Formula, Symmetry, Theory, Remark, Formation energy per atom [eV/atom]
a-Al2O3-SiO2 (molar ratio 46:54), -, ML-r²SCAN, a learned potential made the glass, -3.0
BaCu3Si9Ag2, R3m, ML-r²SCAN, -, 0.0